Learned estimates of DFT results for real and hypothetical materials (not calculations)

According to ML-r2SCAN+rVV10 with HSE06 band edges, Fm-3m CoSi2(111) on I-42d CuAlS2(101) (remark: this method failed a lab check) has an electron barrier of 1.69 eV.
At the ML-r2SCAN+rVV10 level, ZnAs2O4 (2L) (remark: this method failed a lab check) shows a work of separation of 0.353 J/m².
According to an ML model of an optimally tuned hybrid with spin-orbit coupling, Hg6BaTe3HBr10O (space group P63mc) has a predicted band gap of 2.51 eV.
At the ML-r2SCAN+rVV10 with HSE06 band edges level, the point defect Hg_Sr in HgSrSe2 (space group Pmc21) (in the growth that favours it most) (remark: further charges may be stable) shows a formation energy with Fermi level in mid gap of 0.56 eV.
At the ML-r2SCAN with HSE06's shift level, In–Bi–Ge–Si glass (30 at.% In, 21 at.% Bi, 25 at.% Ge and 24 at.% Si) (remark: a learned potential made the glass; this method failed a lab check) shows a predicted Tauc gap of 0.49 eV.
According to ML-r2SCAN with HSE06 band edges, the point defect Mg_Ga in GaLa3O6 (space group Cmc21) (remark: further charges may be stable) has a transition level above valence band (0/-1) of 0.99 eV.
According to ML-r2SCAN on a learned potential's paths, nitrogen vacancy diffusion in V3AsN (space group Cmcm) (path: the easiest) has a migration barrier of 2.11 eV.
According to ML-DFT-r2SCAN, Ta on c-BN(001) has an interface energy of 3.10 J/m².
At the ML-DFT-r2SCAN level, SrCaO4 (space group R-3) (at 300 K) shows an isotopically pure lattice thermal conductivity of 5.6 W/(m K).
According to ML-DFT-r2SCAN, the interchange of one Ge atom and one Si atom in Li2GeSi (space group P21/m) (charge: 0) has an energy to exchange two nearby atoms of -0.01 eV.
According to ML-r2SCAN and r2SCAN+rVV10, InLa3Se6 (space group Cmc21) has an electronic permittivity of 6.67.
At the ML-DFT-r2SCAN level, the (113) surface of Ga8IrRhN10 (space group Pmmn) shows a surface energy of 1.58 J/m2.
At the ML-r2SCAN+U level, Ca3In4V6O24 (space group P-1) shows a hole mass of 10.1 m_e.
According to ML-r2SCAN+rVV10 with HSE06 band edges, MgTiO3(0001) on a RbNdS2(0001) substrate (remark: 4f levels left out) has a valence offset (film less substrate) of -2.46 eV.
At the ML-r2SCAN with HSE06 band edges level, Zr5Ge3 on ZnO(0001) (remark: this method failed a lab check) shows an electron barrier of -0.77 eV.
At the ML-DFT-r2SCAN level, Mn4SnSb3 (space group P-6m2) shows a plasma frequency of 4.17 eV.
According to ML-r2SCAN with HSE06 band edges, Sn on ZnO(10-10) (remark: this method failed a lab check) has an electron barrier of -0.10 eV.
According to ML-DFT-HSE06, Au2Ba3O5F2 (space group I4/mmm) has a predicted band gap of 2.44 eV.
At the ML-r2SCAN+rVV10 with HSE06 band edges level, the Pt(110)/NbFeSb(110) interface (remark: this method failed a lab check) shows an electron barrier of 0.60 eV.
According to ML-r2SCAN+rVV10, Cs2Ca4Ag2Pt21 (space group R-3m) has a shear modulus of 55 GPa.
At the ML-DFT-r2SCAN level, AuNiNbTi (space group P-6m2) shows a predicted band gap of 0.00 eV.
According to ML-r2SCAN+rVV10, AlV3O9 (space group Cm) has a hole mass of 5.0 m_e.
At the ML-DFT-r2SCAN level, Ga2TaO3 (space group Pm) shows a plasma frequency of 4.43 eV.
According to ML-r2SCAN+U+rVV10, NiSb2F12 (space group P63mc) has a predicted band gap of 4.53 eV.